Machine-learning estimates for possibly hypothetical materials (not simulated directly).

Calculations on a (011) slab of SrPtRuO5 in P1, no. 1 with ML-DFT (r2SCAN) yield an ionization energy of 4.54 eV.
With ML-r2SCAN+rVV10, we obtain for a (001) slab of Mo5O14Br2 in P21, no. 4 an ionization energy of 7.70 eV.
Calculations on a (132) slab of Li2Sr6Mg3ZrSe12 in C2/m, no. 12 with ML-DFT (r2SCAN) yield an ionization energy of 4.91 eV.
With ML-DFT (r2SCAN), we obtain for the (0001) surface of Sr2NF in R-3m an ionization energy of 3.18 eV.
Calculations on a (112) slab of NaYTa2O7 in I-4m2, no. 119 with ML-DFT (r2SCAN) yield an ionization energy of 6.48 eV.
With ML-DFT (r2SCAN), we obtain for a (0001) slab of MgGeF6 in R-3, no. 148 an ionization energy of 10.18 eV.
Calculations on the (0001) surface of K2Al3Te10Au5 in P3m1 with ML-DFT (r2SCAN) yield an ionization energy of 4.06 eV.
Calculations on a (101) slab of GeSi3C4 in Pmc21, no. 26 with ML-DFT (r2SCAN) yield an ionization energy of 5.33 eV.
Calculations on a (20-1) slab of ZnSnSiO5 in P-1, no. 2 with ML-DFT (r2SCAN) yield an ionization energy of 7.32 eV.
With ML-r2SCAN+D4, we obtain for the (001) surface of MoO3 in P21/m an ionization energy of 8.86 eV.
Calculations on the (11-2) surface of SrGe(PO4)2 in C2/m with ML-DFT (r2SCAN) yield an ionization energy of 7.79 eV.
With ML-r2SCAN+rVV10, we obtain for the (100) surface of Mg2(CF2O2Cl)(BO3) in P21 an ionization energy of 7.81 eV.
Calculations on a (001) slab of SbO(VO4) in P212121, no. 19 with ML-DFT (r2SCAN) yield an ionization energy of 8.82 eV.
Calculations on a (010) slab of Li2GeTe2S in P212121, no. 19 with ML-DFT (r2SCAN) yield an ionization energy of 5.70 eV.
Calculations on a (31-1) slab of Ac2CuGeO6 in C2/m, no. 12 with ML-DFT (r2SCAN) yield an ionization energy of 5.47 eV.
With ML-r2SCAN+rVV10, we obtain for a (101) slab of AcFeO3 in Imma, no. 74 an ionization energy of 4.54 eV.
Calculations on the (011) surface of SiN2O7 in P-1 with ML-DFT (r2SCAN) yield an ionization energy of 8.60 eV.
With ML-DFT (r2SCAN), we obtain for a (310) slab of AgSc(SO4)2 in C2/m, no. 12 an ionization energy of 7.04 eV.
Calculations on a (221) slab of Au2Ru2O7 in C2/c, no. 15 with ML-DFT (r2SCAN) yield an ionization energy of 5.95 eV.
With ML-DFT (r2SCAN), we obtain for the (0001) surface of Mg3In3P5 in R-3m an ionization energy of 4.25 eV.
Calculations on a (0001) slab of CaIn2Se4 in R-3m, no. 166 with ML-r2SCAN+rVV10 yield an ionization energy of 5.46 eV.
With ML-r2SCAN+rVV10, we obtain for a (01-14) slab of CsKNaSb in P-3m1, no. 164 an ionization energy of 2.23 eV.
Calculations on a (13-3) slab of HfTeO5 in Cc, no. 9 with ML-DFT (r2SCAN) yield an ionization energy of 7.04 eV.
Calculations on a (100) slab of CdYO(BO3) in Pnma, no. 62 with ML-DFT (r2SCAN) yield an ionization energy of 6.05 eV.
Calculations on the (210) surface of Sr2GaSbN4 in C2221 with ML-r2SCAN+rVV10 yield an ionization energy of 3.89 eV.
Calculations on a (10-1) slab of FePTe in P21/c, no. 14 with ML-r2SCAN+rVV10 yield an ionization energy of 4.96 eV.
Calculations on a (001) slab of Rb3ScTe3 in C2/m, no. 12 with ML-r2SCAN+rVV10 yield an ionization energy of 4.08 eV.
Calculations on a (010) slab of RbCu(SO4)2 in P-1, no. 2 with ML-DFT (r2SCAN) yield an ionization energy of 7.77 eV.
Calculations on the (111) surface of Mg3N2 in Ia-3 with ML-r2SCAN+rVV10 yield an ionization energy of 3.58 eV.
With ML-r2SCAN+rVV10, we obtain for a (100) slab of SbP3Se9 in Cc, no. 9 an ionization energy of 5.76 eV.
Calculations on a (001) slab of CaNd2Al2O7 in I4/mmm, no. 139 with ML-DFT (r2SCAN) (remark: 4f levels left out) yield an ionization energy of 4.74 eV.
With ML-r2SCAN+U+rVV10, we obtain for a (10-14) slab of Bi2CoMnO6 in R3, no. 146 an ionization energy of 5.45 eV.